Surrogate-model predictions

We ran surrogate HSE06 on F at an O site next to Nb on the Ga site in β-Ga2O3 (remark: shallow levels aren't counted) and found that its energy of the +3/+2 transition above the valence band top is 2.36 eV.
When Cl on S's site next to Ti on W's site in 2H-WS2 is calculated with ML-HSE06 (remark: shallow levels aren't counted), the ε(0/-1) − E_V is 0.16 eV.
When vacancy-assisted N on O sites (with V_O) [-1] in rhombohedral LiTaO3 is calculated with ML-estimated r2SCAN, the rate-limiting migration barrier is 3.35 eV.
We ran ML-estimated HSE06 on Se substituting for O with the Y-on-Al substitution as its nearest neighbour in α-Al2O3 (remark: shallow levels aren't counted) and found that its +4/+3 level relative to the VBM is 0.3 eV.
When a complex of Be in place of one C atom and a Li_C substitution in 4H-SiC (P63mc) is calculated with surrogate HSE06, the binding energy (positive if they attract) (Be_C(-1) + Li_C(-1) → Be_C–Li_C(-2)) is 1.2 eV.
We ran ML-estimated HSE06 on Sn on C's site next to interstitial Li in C (Fd-3m) and found that its binding energy associated with Sn_C(0) + Li_i(0) → Sn_C–Li_i(0) is 1.37 eV.
When the +2 state of Zr interstitial in Cu2O (cuprite) is calculated with estimated HSE06, the rate-limiting migration barrier is 1.03 eV.
We ran surrogate HSE06 on a Zn vacancy beside Ag replacing a Zn atom in wurtzite ZnO (P63mc) (remark: shallow levels aren't counted) and found that its +1/0 ionization level above the VBM is 0.39 eV.
We ran ML-predicted HSE06 on the nearest-neighbour configuration of the Sc-on-In substitution and a single Ba atom replacing In in zinc-blende InP (remark: shallow levels aren't counted) and found that its transition level below conduction band (+1/0) is 1.13 eV.
We ran surrogate r²SCAN on interstitial vanadium diffusion in monoclinic zirconia (neutral) and found that its migration barrier is 2.48 eV.
We ran ML-predicted HSE06 on the Si_Ce-Cr_i complex in fluorite CeO2 (remark: shallow levels aren't counted) and found that its distance of the 0/-1 level below the conduction band is 0.05 eV.
We ran estimated HSE06 on the nearest-neighbour configuration of Se on the O sublattice and Ga substituting for In in bixbyite In2O3 (Ia-3) (remark: shallow levels aren't counted) and found that its +2/0 ionization level above the VBM is 1.45 eV.
We ran ML-predicted HSE06 on P on Si's site next to Sr on Si's site in β-Si3N4 (P63/m) and found that its binding energy (attraction positive) for P_Si(+1) + Sr_Si(+1) → P_Si–Sr_Si(+2) is 0.4 eV.
We ran ML-estimated HSE06 on one Zr atom in place of a host La atom in the first coordination shell of H at an interstitial site in hexagonal La2O3 (remark: shallow levels aren't counted) and found that its transition level below conduction band (0/-1) is 0.34 eV.
We ran surrogate HSE06 on the Mg-on-Al substitution adjacent to the Mo_Al substitutional defect in w-AlN and found that its pair binding energy for a Fermi level at the conduction band's bottom is -0.44 eV.
We ran ML-predicted HSE06 on W on the Hf sublattice with Lu substituting for Hf as its nearest neighbour in polar orthorhombic HfO2 (Pca21) and found that its pair binding energy at total charge -5 is -0.38 eV.